These calculated values have been blurred a little, so none is exact.

For Tl_Ge or Tl_Si at the Ge/Si(111) interface (1.95×10¹⁴/cm²), the approximate DFT-HSE06 solute segregation energy ΔE_seg referenced to a bulk-like site in Ge is about 0.04 eV.
Method: approximate r2SCAN (VASP, relaxed, k points: 4); property: energy of segregation from the bulk; structure: P for Si in plane 2 (site 3, with 1 Ti, 2 Ge and 2 Si as neighbours) at a contact of amorphous Ti0.62(Si,Ge)0.38 on Si0.5Ge0.5, sample 2; value: -0.66 eV.
The table lists the approximate r2SCAN+rVV10 with HSE06 band edges E_c(BaTiF6) - E_c(NaBr) for the barium hexafluorotitanate (11-20)/sodium bromide (110) heterojunction as -2.28 eV.
Property: energy of the lowest-lying structure found with net charge -1 and pair distance 4.52 Å, referenced to the closest pair; system: indium at a substitutional site paired with tin at a substitutional site (In_Si–Sn_Si) in Si-I; approximate DFT-r2SCAN value: about 0.02 eV.
The short answer is that the approximate r2SCAN+rVV10 with HSE06 band edges E_v(ZrS3) - E_v(TiO2) for the zirconium trisulfide (001)/titanium dioxide (101) [I41/amd] heterojunction is about 1.50 eV.
For reference, the approximate DFT-r2SCAN metastable ε(1+/2+) − E_v for substitutional carbon on the oxygen site (C_O) in ordered Hf0.5Zr0.5O2 (Pc, chemically ordered alloy) is 2.40 eV.
Modelling a substitutional In impurity (Al or Ga site) at the AlAs/GaAs(001) interface (0.78×10¹⁴/cm²) with approximate DFT-r2SCAN, one finds that the interface segregation energy with respect to a bulk-like site in AlAs is 0.10 eV.
With the approximate HSE06 + spin-orbit coupling functional, the E_c(GaAs0.625P0.375) - E_c(Si0.09375Ge0.90625) for the junction between SiGe (Ge fraction 0.90625) and GaAsP (P fraction 0.375) on Ge(110) (remark: this method failed a lab check: barrier for electrons) works out to about 0.17 eV.
Within approximate DFT-r2SCAN, the impurity transfer energy from bulk InP to bulk In0.5Ga0.5As for a substitutional Ge impurity (Ga or In site) at the In0.5Ga0.5As/InP(001) interface (1.43×10¹⁴/cm²) comes to -0.03 eV.
The approximate r2SCAN with HSE06 band edges functional places the E_c − E_F at the interface for calcium disilicide on top of gallium nitride (000-1) (remark: this method failed its lab check) at 0.8 eV.
Entry for LaZr on amorphous SiO2 (remark: a learned potential made the glass): approximate DFT-r2SCAN work of separation with slabs frozen at the interface geometry = about 2.45 J m⁻².
